These calculated values have been blurred a little, so none is exact.

In approximate DFT-HSE06, the metastable transition level above valence band (+2/+1) associated with the C-Cd pair (C_N–Cd_Ga) in α-GaN is 1.7 eV.
The metastable transition level above valence band (+3/+2) obtained with approximate DFT-r2SCAN for the Cl-Ta pair (Cl_O–Ta_Zr) in m-ZrO2 is -0.72 eV.
The entry for an oxygen–zirconium divacancy (Vac_O–Vac_Zr) in ZrSiO4 (I4_1/amd) records the approximate DFT-HSE06 metastable transition level above valence band (0/-1) as about 2.4 eV.
The approximate DFT-r2SCAN value of the metastable transition level above valence band (+4/+3) for N on O's site next to Zr on In's site in bixbyite In2O3 (Ia-3) (remark: N_O–Zr_In(+3) has rearranged away from the named sites) is -0.1 eV.
Approximate DFT-r2SCAN metastable transition level above valence band (-2/-3) for C on P's site next to a vacancy of In in zinc-blende InP (F-43m) (remark: C_P–v_In can rearrange into a lower defect): about 0.55 eV.
Estimated metastable transition level above valence band (0/-1) for Cd on Ga's site next to a vacancy of Ga in zinc-blende GaP (F-43m) (remark: Cd_Ga–v_Ga(0) can rearrange into a lower defect; the host may rearrange around Cd_Ga–v_Ga(0); Cd_Ga–v_Ga can rearrange into a lower defect) (approximate DFT-HSE06): 1.4 eV.
